{"formula": "Mn2Mg2MoO6", "sg": "C2/m", "case": "at T = 300 K", "xc": "ML-r²SCAN", "isotopically pure lattice thermal conductivity [W/(m K)]": 7}
{"formula": "SrAlSbO", "sg": "P-1", "case": "at T = 300 K", "xc": "ML-r²SCAN", "isotopically pure lattice thermal conductivity [W/(m K)]": 3}
{"formula": "CdHg2Te3", "sg": "Imm2", "case": "temperature: 300", "xc": "ML-r²SCAN", "mean lattice thermal conductivity with one isotope of each element at 300 K by the Boltzmann equation in r2SCAN [W/(m K)]": 0.8}
{"formula": "CsMnAlFeHgSe5", "sg": "C2/m", "case": "temperature: 300", "xc": "ML-r²SCAN", "mean lattice thermal conductivity with one isotope of each element at 300 K by the Boltzmann equation in r2SCAN [W/(m K)]": 0.5}
{"formula": "RbLuMg4S6", "sg": "R-3m", "case": "temperature: 300", "xc": "ML-r²SCAN", "mean lattice thermal conductivity with one isotope of each element at 300 K by the Boltzmann equation in r2SCAN [W/(m K)]": 8}
{"formula": "Si7Se12S2", "sg": "I-4", "xc": "ML-r2SCAN+rVV10", "mean lattice thermal conductivity with one isotope of each element at 300 K by the Boltzmann equation in r2SCAN [W/(m K)]": 1.1}
{"formula": "CaMn3MoF12", "sg": "P-1", "case": "at T = 300 K", "xc": "ML-r2SCAN+U", "isotopically pure lattice thermal conductivity [W/(m K)]": 1.7}
{"formula": "CaGaAsS", "sg": "R3m", "xc": "ML-r²SCAN", "mean lattice thermal conductivity with one isotope of each element at 300 K by the Boltzmann equation in r2SCAN [W/(m K)]": 7}
{"formula": "BaMg5Te6", "sg": "C2/m", "case": "at T = 300 K", "xc": "ML-r2SCAN+rVV10", "isotopically pure lattice thermal conductivity [W/(m K)]": 0.9}
{"formula": "Rb2CaH4", "sg": "I4/mmm", "case": "at T = 300 K", "xc": "ML-r²SCAN", "isotopically pure lattice thermal conductivity [W/(m K)]": 4}
{"formula": "ScBeSnMoO8", "sg": "Pbcn", "case": "at T = 300 K", "xc": "ML-r2SCAN+U", "isotopically pure lattice thermal conductivity [W/(m K)]": 4}
{"formula": "KAsP2O7", "sg": "P2_1", "case": "temperature: 300", "xc": "ML-r²SCAN", "mean lattice thermal conductivity with one isotope of each element at 300 K by the Boltzmann equation in r2SCAN [W/(m K)]": 0.9}